non-crystalline Ge35Si14Te33Ga18 was studied in ML-r2SCAN+rVV10 (remark: a learned potential made the glass), where its Young's modulus equals 49 GPa.

Within ML-r2SCAN+U, Ca2SrFe2TiO8 in P4/mmm, no. 123 is found to have a bulk modulus of 160 GPa.

amorphous Ge30Te47S23 was studied in ML-r2SCAN with HSE06's shift (remark: a learned potential made the glass; this method failed a lab check), where its estimated Tauc gap equals 0.7 eV.

Within ML-r2SCAN, CrNi2Ga2 in C2/m, no. 12 is found to have a mean linear thermal expansion at 300 K of 14 ppm/K.

Within ML-r2SCAN+rVV10, non-crystalline Si40H31N29 (1.903 g/cm3) (remark: a learned potential made the glass) is found to have a Young's modulus of 67 GPa.

SrGe8B2TeO20 in P-1 was studied in ML-HSE06, where its electronic permittivity equals 3.3.

Within ML-r2SCAN, SrAl2F8 in C2/m is found to have a shear modulus of 44 GPa.

Within ML-r2SCAN, non-crystalline Si0.61Al0.39O1.572N0.155 (remark: a learned potential made the glass) is found to have a static dielectric constant of 5.6.